Within ML-r2SCAN, Ga2Pd2Au3 in C2/m is found to have a ρλ along the worst axis of 15.2 ×10⁻¹⁶ Ω m².